Machine-learning estimates, not calculations

cubic Ag(111) on top of tetragonal FePd(101); ML-predicted r2SCAN+rVV10; ideal work of separation (W_sep) 2.63 J m⁻²
cubic FeNi3(100) on top of cubic NdSe(100); ML-predicted r2SCAN+rVV10; ideal work of separation (W_sep) 2.47 J m⁻²
tetragonal AgLaOS(001) on top of orthorhombic AlO2H(100); ML-predicted r2SCAN+rVV10; ideal work of separation (W_sep) 0.62 J m⁻²
hexagonal TaB2(10-12) on top of cubic PrMg(100); ML-predicted r2SCAN+rVV10; ideal work of separation (W_sep) 3.32 J m⁻²
tetragonal In(001) on top of cubic YRh2(100); ML-predicted r2SCAN+rVV10; ideal work of separation (W_sep) 2.67 J m⁻²
orthorhombic Si2N2O(110) on top of cubic Cu3VS4(110); ML-predicted r2SCAN+rVV10; ideal work of separation (W_sep) 1.09 J m⁻²
tetragonal PbClF(001) on top of monoclinic Li3TaO4(001); ML-predicted r2SCAN+rVV10; ideal work of separation (W_sep) 0.58 J m⁻²
hexagonal MoSe2(0001) on top of rhombohedral TlSbTe2(0001); ML-predicted r2SCAN+rVV10; ideal work of separation (W_sep) 0.27 J m⁻²
TiAl(101) in contact with HfN(110) (rock salt structure); ML-predicted r2SCAN+rVV10 (remark: this method has passed no lab check, and failed one on pairs that react); separation work 3.35 J m⁻²
hexagonal Ti3AlC2(0001) on top of orthorhombic Ge2ON2(010); ML-predicted r2SCAN+rVV10 (remark: this method failed a lab check: work of separation); ideal work of separation (W_sep) 4.88 J m⁻²
cubic ZrIr3(111) on top of cubic RuAl(100); ML-predicted r2SCAN+rVV10; ideal work of separation (W_sep) 4.98 J m⁻²
hexagonal Dy(10-11) on top of trigonal HfSe2(0001); ML-predicted r2SCAN+rVV10 (remark: this method failed a lab check: work of separation); ideal work of separation (W_sep) 1.83 J m⁻²